Surrogate-model predictions

Within estimated r²SCAN+rVV10, tetragonal TaP(103) with a hexagonal Ti<sub>5</sub>Si<sub>3</sub>(10-10) overlayer is found to have an ideal work of separation (W<sub>sep</sub>) of 3.84 J/m^2.

Cu(001) on B-ended Mo2B(001) (CuAl2 structure) was studied in estimated r²SCAN+rVV10 (remark: this method has passed no lab check, and failed one on pairs that react), where its separation work equals 3.6 J/m^2.

Within estimated r²SCAN+rVV10, orthorhombic TaNi<sub>3</sub>(100) with a trigonal Ta<sub>2</sub>C(10-10) overlayer is found to have an ideal work of separation (W<sub>sep</sub>) of 5.47 J/m^2.

Within estimated r²SCAN+rVV10, Al(001)/fluorite-type BaF<sub>2</sub>(111) (remark: this method failed a lab check: a work of adhesion's change between two substrates) is found to have a separation work of 0.49 J/m^2.

rhombohedral Ni<sub>3</sub>C(01-12) with a cubic Pb(110) overlayer was studied in estimated r²SCAN+rVV10, where its ideal work of separation (W<sub>sep</sub>) equals 2.49 J/m^2.

Within estimated r²SCAN+rVV10, cubic Ag(111) with a hexagonal Ru<sub>2</sub>B<sub>3</sub>(10-11) overlayer is found to have an ideal work of separation (W<sub>sep</sub>) of 2.71 J/m^2.

Within estimated r²SCAN+rVV10, P4/nmm PrOBr(001) on P4/nmm AcOBr(001) is found to have an ideal work of separation (W<sub>sep</sub>) of 0.56 J/m^2.

Within estimated r²SCAN+rVV10, cubic NdZn(111) with a hexagonal AuSn(10-11) overlayer is found to have an ideal work of separation (W<sub>sep</sub>) of 2.55 J/m^2.

orthorhombic Ru<sub>2</sub>Si(010) with a cubic Au(100) overlayer was studied in estimated r²SCAN+rVV10, where its ideal work of separation (W<sub>sep</sub>) equals 3.11 J/m^2.

Within estimated r²SCAN+rVV10, orthorhombic Hf<sub>3</sub>AlN(001) with a cubic BaMoO<sub>3</sub>(111) overlayer is found to have an ideal work of separation (W<sub>sep</sub>) of 2.66 J/m^2.

Within estimated r²SCAN+rVV10, cubic Ni(100) with a hexagonal Nb<sub>3</sub>S<sub>4</sub>(10-10) overlayer is found to have an ideal work of separation (W<sub>sep</sub>) of 2.29 J/m^2.

monoclinic TiS<sub>3</sub>(001) with a tetragonal Sr<sub>2</sub>Nb<sub>5</sub>O<sub>9</sub>(001) overlayer was studied in estimated r²SCAN+rVV10 (remark: this method failed a lab check: work of separation), where its ideal work of separation (W<sub>sep</sub>) equals 1.15 J/m^2.

Within estimated r²SCAN+rVV10, tetragonal BAsO<sub>4</sub>(100) with a rhombohedral BaNiF<sub>6</sub>(11-20) overlayer is found to have an ideal work of separation (W<sub>sep</sub>) of 0.09 J/m^2.

Within estimated r²SCAN+rVV10, Pd(001)/lithium metasilicate-type Li<sub>2</sub>SiO<sub>3</sub>(100) (remark: this method failed a lab check: a work of adhesion's change between two substrates) is found to have a separation work of 0.67 J/m^2.

Within estimated r²SCAN+rVV10, tetragonal Ti<sub>5</sub>Te<sub>4</sub>(100) with a cubic YB<sub>12</sub>(110) overlayer is found to have an ideal work of separation (W<sub>sep</sub>) of 1.19 J/m^2.

Within estimated r²SCAN+rVV10, Au(111)/Ti-terminated orthorhombic perovskite-type CaTiO<sub>3</sub>(010) (remark: this method failed a lab check: a work of adhesion's change between two substrates) is found to have a separation work of 0.81 J/m^2.

Within estimated r²SCAN+rVV10, tetragonal MoB(001) with a cubic ZrN(100) overlayer is found to have an ideal work of separation (W<sub>sep</sub>) of 3.73 J/m^2.

Within estimated r²SCAN+rVV10, orthorhombic LiC(101) with a cubic MgAg(100) overlayer (remark: this method failed a lab check: work of separation) is found to have an ideal work of separation (W<sub>sep</sub>) of 0.95 J/m^2.

Within estimated r²SCAN+rVV10, Pm-3m TiTc(111) on Fm-3m TiN(100) is found to have an ideal work of separation (W<sub>sep</sub>) of 2.98 J/m^2.

Within estimated r²SCAN+rVV10, orthorhombic WP<sub>2</sub>(010) with a cubic LaSn<sub>3</sub>(100) overlayer is found to have an ideal work of separation (W<sub>sep</sub>) of 1.63 J/m^2.

rhombohedral Al<sub>2</sub>O<sub>3</sub>(0001) with a rhombohedral RbLuSe<sub>2</sub>(0001) overlayer was studied in estimated r²SCAN+rVV10, where its ideal work of separation (W<sub>sep</sub>) equals 0.58 J/m^2.

Within estimated r²SCAN+rVV10, La(111)/cubic perovskite-type KTaO<sub>3</sub>(110) (remark: this method failed a lab check: a work of adhesion's change between two substrates) is found to have a separation work of 1.82 J/m^2.

Rh(111)/BaO-terminated cubic perovskite-type BaSnO<sub>3</sub>(001) was studied in estimated r²SCAN+rVV10 (remark: this method failed a lab check: a work of adhesion's change between two substrates), where its separation work equals 0.93 J/m^2.

Within estimated r²SCAN+rVV10, tetragonal Bi<sub>2</sub>O<sub>2</sub>Se(101) with an orthorhombic TaIrTe<sub>4</sub>(001) overlayer (remark: this method failed a lab check: work of separation) is found to have an ideal work of separation (W<sub>sep</sub>) of 0.38 J/m^2.

Within estimated r²SCAN+rVV10, cubic Cr(110) with a hexagonal WC(10-10) overlayer is found to have an ideal work of separation (W<sub>sep</sub>) of 5.32 J/m^2.

Fm-3m Fe3Si(111) on Fm-3m BaSe(100) was studied in estimated r²SCAN+rVV10 (remark: this method failed a lab check: work of separation), where its ideal work of separation (W<sub>sep</sub>) equals 1.14 J/m^2.

Within estimated r²SCAN+rVV10, trigonal Te(10-10) with a cubic CsCl(100) overlayer is found to have an ideal work of separation (W<sub>sep</sub>) of 0.22 J/m^2.

TiSi<sub>2</sub>(111) [Fddd] with a tetragonal Mo<sub>5</sub>Ge<sub>3</sub>(110) overlayer was studied in estimated r²SCAN+rVV10, where its ideal work of separation (W<sub>sep</sub>) equals 3.68 J/m^2.

Cd(0001)/rock salt-type TiN(001) was studied in estimated r²SCAN+rVV10 (remark: this method has passed no lab check, and failed one on pairs that react), where its separation work equals 0.94 J/m^2.

Pt(001) on B2O3(01−11) (trigonal boria structure) was studied in estimated r²SCAN+rVV10 (remark: this method failed a lab check: a work of adhesion's change between two substrates), where its separation work equals 0.36 J/m^2.

cubic TaN(100) with a tetragonal TiAlN<sub>2</sub>(001) [rock salt (100)] overlayer was studied in estimated r²SCAN+rVV10, where its ideal work of separation (W<sub>sep</sub>) equals 1.79 J/m^2.

Within estimated r²SCAN+rVV10, Pnma IrGe(011) on I41/amd TiO2(101) (remark: this method failed a lab check: work of separation) is found to have an ideal work of separation (W<sub>sep</sub>) of 0.87 J/m^2.